Formula, Method, Remark, Interfacial cleavage energy [J m⁻²]
InTaO4 (010)/Cd (0001) interface, ML-r2SCAN+rVV10, this method failed a lab check, 0.8
NbB (111)/Pb (001) interface, ML-r2SCAN+rVV10, this method failed a lab check, 1.8
Pd(111) on Sr-ended SrHfO3(101) (orthorhombic perovskite structure), ML-r2SCAN+rVV10, this method failed a lab check, 1.2
MgF2 (101)/Y (0001) interface, ML-r2SCAN+rVV10, this method failed a lab check, 1.1